# Surrogate-model predictions (not first-principles results)

We ran ML-r2SCAN on NaOCaRh<sub>2</sub> in #136 and found that its r2SCAN plasma frequency is 4.86 eV.